Machine-learning estimates, not calculations

With ML-predicted r2SCAN+rVV10, we obtain for Cmcm Zr3AlN(001) on I4/mmm In(101) an interfacial work of separation of 2.3 J m-2.
With ML-predicted r2SCAN+rVV10, we obtain for cubic AlAs(111)A covered by cubic ZnSe(111)B an interfacial work of separation of 2 J m-2.
Calculations on rhombohedral ZnPtF6(01-12) covered by M'-GdTaO4(001) with ML-predicted r2SCAN+rVV10 yield an interfacial work of separation of 1.1 J m-2.
With ML-predicted r2SCAN+rVV10, we obtain for cubic NaF(100) covered by bcc Ta(110) (remark: this method failed a lab check: work of separation) an interfacial work of separation of 0.5 J m-2.
With ML-predicted r2SCAN+rVV10, we obtain for tetragonal TeO2(110) covered by trigonal SiTe2(10-10) (remark: this method failed a lab check: work of separation) an interfacial work of separation of 0.3 J m-2.
Calculations on Fm-3m SnF3(110) on F-43m ZnTe(110) with ML-predicted r2SCAN+rVV10 yield an interfacial work of separation of 0.3 J m-2.
Calculations on Fm-3m Th(100) on P-3m1 La2O3(0001) with ML-predicted r2SCAN+rVV10 (remark: this method failed a lab check: work of separation) yield an interfacial work of separation of 1.5 J m-2.
With ML-predicted r2SCAN+rVV10, we obtain for tetragonal CuAu(110) covered by orthorhombic ScSi(010) an interfacial work of separation of 2.5 J m-2.
With ML-predicted r2SCAN+rVV10, we obtain for CsCl-type YbIn(111) covered by cubic NdB6(111) an interfacial work of separation of 1.7 J m-2.
Calculations on hexagonal WSe2(0001) covered by cubic Xe(111) with ML-predicted r2SCAN+rVV10 yield an interfacial work of separation of 0.2 J m-2.
Calculations on P21/c MoO2(10-1) on I4/mcm Ta5Si3(101) with ML-predicted r2SCAN+rVV10 yield an interfacial work of separation of 3.3 J m-2.
With ML-predicted r2SCAN+rVV10, we obtain for Sc(0001) on IrSi(011) (MnP structure) (remark: this method has passed no lab check, and failed one on pairs that react) an interfacial work of separation of 4.6 J m-2.
With ML-predicted r2SCAN+rVV10, we obtain for hexagonal Dy(0001) covered by tetragonal Cr5B3(101) an interfacial work of separation of 4.3 J m-2.
With ML-predicted r2SCAN+rVV10, we obtain for rhombohedral KDyS2(10-14) covered by rhombohedral RbIO3(11-20) an interfacial work of separation of 0.5 J m-2.
Calculations on TiSi2(010) [Cmcm] covered by cubic PdCu3(110) with ML-predicted r2SCAN+rVV10 yield an interfacial work of separation of 4 J m-2.
Calculations on orthorhombic InS(100) covered by monoclinic TaON(111) with ML-predicted r2SCAN+rVV10 yield an interfacial work of separation of 0.4 J m-2.
With ML-predicted r2SCAN+rVV10, we obtain for trigonal SrMg2Sb2(0001) covered by monoclinic Pt3Si(11-1) (remark: this method failed a lab check: work of separation) an interfacial work of separation of 1.9 J m-2.
With ML-predicted r2SCAN+rVV10, we obtain for cubic CdTe(110) covered by cubic AgSbF6(110) an interfacial work of separation of 0.6 J m-2.
Calculations on Fd-3m Bi2Ir2O7(111) on Pm-3n Nb3Te(111) with ML-predicted r2SCAN+rVV10 yield an interfacial work of separation of 3.9 J m-2.
With ML-predicted r2SCAN+rVV10, we obtain for the interface between Li(110) and Hf-terminated aluminium diboride-type HfB2(0001) (remark: this method has passed no lab check, and failed one on pairs that react) an interfacial work of separation of 2.2 J m-2.
With ML-predicted r2SCAN+rVV10, we obtain for Fm-3m Ag(111) on I4/mcm Ta2Ni(101) an interfacial work of separation of 3.1 J m-2.
With ML-predicted r2SCAN+rVV10, we obtain for orthorhombic Li2PdO2(001) covered by tetragonal Sn(110) (remark: this method failed a lab check: work of separation) an interfacial work of separation of 0.4 J m-2.
With ML-predicted r2SCAN+rVV10, we obtain for the interface between In(101) and scheelite-type CaWO4(001) (remark: this method failed a lab check: a work of adhesion's change between two substrates) an interfacial work of separation of 0.4 J m-2.
Calculations on Pm-3m LiTl(100) on Fm-3m InTe(110) with ML-predicted r2SCAN+rVV10 yield an interfacial work of separation of 1.2 J m-2.